Neural-network predictions for materials that may not exist (not calculations):

formula	symmetry	functional	r2SCAN band gap before spin-orbit correction [eV]
NaPN₂	#122	ML-DFT-r2SCAN	4.94
C₁₁H₂₁PtO₆	#2	ML-DFT-r2SCAN	2.42
Y₂CaSi₄O₁₂	#67	ML-DFT-r2SCAN	5.48
C₄H₈NaNO₂S	#19	ML-DFT-r2SCAN	4.55
Hg₂Zn₂RaTe₅S₃	#2	ML-DFT-r2SCAN	0.74
BeY₂CaO₅	#33	ML-DFT-r2SCAN	4.71
Ag2B4O7	P-1	ML-DFT-r2SCAN	2.58
GaMgSeTe	#24	ML-DFT-r2SCAN	1.20
PbTlCsCl₄	#4	ML-DFT-r2SCAN	3.23
As₂S₃	#167	ML-DFT-r2SCAN	1.64
Ca₄TeSe₃	#160	ML-DFT-r2SCAN	2.69
NbLiSe₂	#194	ML-DFT-r2SCAN	0.78
Rb2GdScO4	Pnnm	ML-DFT-r2SCAN	3.56
Zr₂ZnSrN₄	#146	ML-DFT-r2SCAN	1.99
Ti₂ScLi₃HClO₇	#2	ML-DFT-r2SCAN	3.51
Tl₂SiTe₄	#62	ML-DFT-r2SCAN	0.78
H₆O₂HfF₆	#35	ML-DFT-r2SCAN	7.81
SeS₂	#5	ML-DFT-r2SCAN	1.73
Al₂Bi₂Rb₂O₇	#164	ML-DFT-r2SCAN	3.88
Mo₃Cu₁₆Ca₃Ba₁₅O₃₂	#122	ML-DFT-r2SCAN	0.70
C₁₁H₁₂ClO₄P	#2	ML-DFT-r2SCAN	3.50
PbCa2F8	I-42m	ML-DFT-r2SCAN	3.43
BeLiKF₄	#173	ML-DFT-r2SCAN	7.97
CsSc3(SeO3)2H6	P-3m1	ML-DFT-r2SCAN	3.13